Task: estimate the ML-HSE06 + spin-orbit coupling result for Ge0.875Si0.125/ZnSe0.9375S0.0625 grown on Si0.25Ge0.75(001) (remark: this method failed a lab check).
Answer: conduction band discontinuity ΔEc (positive if higher in ZnS0.0625Se0.9375) -0.02 eV

Task: estimate the ML-HSE06 + spin-orbit coupling result for AlAs/AlSb0.5As0.5 grown on In0.375Al0.625As(001) (remark: this method failed a lab check).
Answer: conduction band discontinuity ΔEc (positive if higher in AlAs0.5Sb0.5) 0.26 eV

Q: What does ML-HSE06 + spin-orbit coupling give for In0.4375Ga0.5625As/MgTe on AlP0.3125Sb0.6875(001) (remark: this method failed a lab check)?
A: The conduction band discontinuity ΔEc (positive if higher in MgTe) is 1.40 eV.

Q: What does ML-HSE06 + spin-orbit coupling give for In0.1875Al0.8125As0.125P0.875/Al0.5625Ga0.4375As0.6875Sb0.3125 grown on GaAs(001) (remark: this method failed a lab check)?
A: The conduction band discontinuity ΔEc (positive if higher in Al0.5625Ga0.4375As0.6875Sb0.3125) is 0.39 eV.

Q: What does ML-HSE06 + spin-orbit coupling give for Cd0.875Hg0.125Te/Hg0.5Mg0.5S0.25Te0.75 grown on CdTe(001) (remark: this method failed a lab check)?
A: The conduction band discontinuity ΔEc (positive if higher in Hg0.5Mg0.5S0.25Te0.75) is -0.19 eV.

Task: estimate the ML-HSE06 + spin-orbit coupling result for Al0.125Ga0.875As0.5625Sb0.4375/InP grown on ZnTe(001) (remark: this method failed a lab check).
Answer: conduction band discontinuity ΔEc (positive if higher in InP) -0.08 eV

Q: What does ML-HSE06 + spin-orbit coupling give for Zn0.625Hg0.375Se/Al0.5In0.5P grown on In0.25Al0.75As(001) (remark: this method failed a lab check)?
A: The conduction band discontinuity ΔEc (positive if higher in In0.5Al0.5P) is 0.84 eV.

Q: What does ML-HSE06 + spin-orbit coupling give for ZnO/Al0.9375In0.0625N grown on GaN(10−10) (remark: this method failed a lab check)?
A: The conduction band discontinuity ΔEc (positive if higher in In0.0625Al0.9375N) is 1.22 eV.